These calculated values have been blurred a little, so none is exact

crystal; system; method; binding energy (positive if they attract) (Ga_As(-1) + In_Ga(0) → Ga_As–In_Ga(-1)) [eV]
zinc-blende GaAs; In substituting for Ga paired with the Ga-on-As substitution at nearest-neighbour distance; approximate HSE06; 0.22